Estimated by a model fitted to DFT

When Fm-3m Au(100) on Pnna GeAsSe(001) is calculated with surrogate r2SCAN+rVV10 (remark: this method failed a lab check: work of separation), the work per unit area to separate the interface into two free surfaces is 0.66 J/m².
When bismuth (0001) bonded to rhenium trioxide-type rhenium trioxide (110) is calculated with surrogate r2SCAN+rVV10 (remark: this method has passed no lab check, and failed one on pairs that react), the reversible work per unit area to separate the interface into two free surfaces is 0.4 J/m².
When hexagonal samarium (0001) on a cubic gallium nitride (111)A substrate is calculated with surrogate r2SCAN+rVV10 (remark: this method failed a lab check: work of separation), the work per unit area to separate the interface into two free surfaces is 3.64 J/m².
We ran surrogate r2SCAN+rVV10 on hexagonal niobium diboride (0001) on a cubic copper (100) substrate and found that its work per unit area to separate the interface into two free surfaces is 4.16 J/m².
When cubic Ta3Al2C (110) on a hexagonal PtSb (10-10) substrate is calculated with surrogate r2SCAN+rVV10, the work per unit area to separate the interface into two free surfaces is 2.82 J/m².
When Sn(100) on WSi2(110) (molybdenum disilicide structure) is calculated with surrogate r2SCAN+rVV10 (remark: this method has passed no lab check, and failed one on pairs that react), the reversible work per unit area to separate the interface into two free surfaces is 1.76 J/m².
When lead (001) bonded to bismite-type bismuth oxide (−101) is calculated with surrogate r2SCAN+rVV10 (remark: this method failed a lab check: a work of adhesion's change between two substrates), the reversible work per unit area to separate the interface into two free surfaces is 0.55 J/m².
We ran surrogate r2SCAN+rVV10 on Fd-3m YNi2(100) on Ia-3 Sc2O3(100) (remark: this method failed a lab check: work of separation) and found that its work per unit area to separate the interface into two free surfaces is 2.54 J/m².
We ran surrogate r2SCAN+rVV10 on hexagonal PtSn (10-10) on a monoclinic tantalum pentoxide (110) substrate (remark: this method failed a lab check: work of separation) and found that its work per unit area to separate the interface into two free surfaces is 1.06 J/m².
We ran surrogate r2SCAN+rVV10 on monoclinic molybdenum ditelluride (001) on a monoclinic Nb2Se3 (10-1) substrate and found that its work per unit area to separate the interface into two free surfaces is 0.37 J/m².
When hexagonal tungsten diselenide (0001) on an orthorhombic CsCuO (110) substrate is calculated with surrogate r2SCAN+rVV10, the work per unit area to separate the interface into two free surfaces is 0.27 J/m².
We ran surrogate r2SCAN+rVV10 on hexagonal MgMoN2 (0001) on an orthorhombic silver selenate (001) substrate and found that its work per unit area to separate the interface into two free surfaces is 1.8 J/m².
When P42/mnm MoO2(100) on P63/mmc Ti3SiC2(0001) is calculated with surrogate r2SCAN+rVV10, the work per unit area to separate the interface into two free surfaces is 4.32 J/m².
We ran surrogate r2SCAN+rVV10 on P-3m1 Ta2C(0001) on P63/mmc MoS2(0001) (remark: this method failed a lab check: work of separation) and found that its work per unit area to separate the interface into two free surfaces is 2.29 J/m².
We ran surrogate r2SCAN+rVV10 on cubic TiTc (110) on an orthorhombic ZrPtGe (001) substrate and found that its work per unit area to separate the interface into two free surfaces is 4.15 J/m².
We ran surrogate r2SCAN+rVV10 on rhombohedral diyttrium carbide (10-14) on a tetragonal dihafnium silicide (101) substrate and found that its work per unit area to separate the interface into two free surfaces is 2.26 J/m².